Machine-learning estimates, not calculations

Calculations on migration of interstitial Zr in SiC [P63mc] (4H, charge +2) with estimated r2SCAN yield a migration barrier of 2.36 eV.

With ML-predicted HSE06, we obtain for Mn in interstitial configuration [0] in Ga2O3 (β-phase) a migration energy of 0.12 eV.

Calculations on the -2 state of S(O) diffusing via V(O) in ZrO2 (monoclinic) with surrogate r2SCAN yield a migration barrier of 3.04 eV.

Calculations on vacancy-mediated P_Se (V_Se partner) in the +1 charge state in ZnSe [F-43m] (zinc-blende) with surrogate r2SCAN yield an energy barrier for diffusion (excluding formation) of 1.73 eV.

Calculations on interstitial W diffusion in BeO [P63mc] (wurtzite, charge +6) with ML-estimated HSE06 yield an energy barrier for diffusion (excluding formation) of 3.69 eV.

Calculations on vacancy-assisted Bi on C sites (with V_C) with charge +1 in diamond with ML-estimated HSE06 yield a long-range migration barrier of 11.59 eV.

Calculations on the +1 state of interstitially diffusing Br in CdTe [F-43m] (zinc-blende) with ML-predicted r2SCAN yield an energy barrier for diffusion (excluding formation) of 0.81 eV.

With ML-r2SCAN, we obtain for the interstitial S atom in the 0 charge state in HfO2 (polar orthorhombic) a diffusion barrier of 0.92 eV.